At the ML-r²SCAN with HSE06 band edges level, IrGa in contact with AlGaN2(0001) (remark: this method failed a lab check) shows an electron barrier of 1.74 eV.